1. W3Ca on a-SiO2: ML-DFT-r2SCAN (remark: a learned potential made the glass; this method failed a lab check) WF_eff 3.07 eV
2. rhombohedral Co3AgN3 in R3: ML-r2SCAN+rVV10 estimated band gap Eg 0.00 eV
3. interface of Al0.1875Ga0.8125P0.875Sb0.125 with GaAs0.375P0.625 on InP(001): ML-HSE06 + spin-orbit coupling (remark: this method failed a lab check) band offset VBM(Al0.1875Ga0.8125P0.875Sb0.125) − VBM(GaAs0.375P0.625) -0.01 eV
4. interface of Ba0.5Ca0.5TiO3 with K0.5Ag0.5SbO3 on BaTiO3(001): an ML model of a dielectric-dependent hybrid + spin-orbit coupling (remark: this method failed a lab check) band offset CBM(K0.5Ag0.5SbO3) − CBM(Ba0.5Ca0.5TiO3) -1.99 eV
5. tetragonal Li2CuVTe4 in P-42m, temperature: 300: ML-DFT-r2SCAN mean κ_lat at 300 K with no phonon–isotope scattering (r2SCAN phonon BTE) 2.52 W/(m K)
6. hexagonal GaN (11-20)/RuSb2 (110) heterostructure: ML-r2SCAN+rVV10 with HSE06 band edges band offset VBM(GaN) − VBM(RuSb2) -1.40 eV
7. rhombohedral NiAu2P3 in R-3c: ML-DFT-r2SCAN rigidity modulus 35.5 GPa
8. cubic Sr2CoZrO6 in Fm-3m: ML-r2SCAN+U effective mass of electrons 1.72 m₀
9. orthorhombic Ca3Bi5 in Fdd2: ML-DFT-r2SCAN estimated band gap Eg 0.00 eV
10. orthorhombic Gd7Ga8Co32Sn in Cmmm: ML-DFT-r2SCAN intraband plasma frequency 2.53 eV
11. Pnma SrCaSi(100) on Fm-3m LaH2(111): ML-r2SCAN+rVV10 (remark: this method failed a lab check) interfacial work of separation 0.78 J/m2
12. Co65W25Zr10 glass: ML-DFT-r2SCAN (remark: a learned potential made the glass) mass density (ρ) 11.83 g cm⁻³
13. rhombohedral BaW6O12 in R-3, (10-11) face: ML-DFT-r2SCAN E_vac − E_VBM 4.68 eV
14. rhombohedral Bi2Te2S in R-3m, fluorine incorporated on the tellurium sublattice, in the growth that favours it most: ML-r2SCAN+rVV10 with HSE06 band edges (remark: further charges may be stable) formation energy with the Fermi level at midgap 0.72 eV
15. orthorhombic SrSc2O4 in Cmcm, strontium-on-scandium antisite: ML-r2SCAN with HSE06 band edges (remark: further charges may be stable) trap level Et − Ev (0/-1) 0.95 eV
16. 72.4Al2O3·27.6TiO2 glass: ML-DFT-r2SCAN (remark: a learned potential made the glass) static dielectric constant ε0 10.8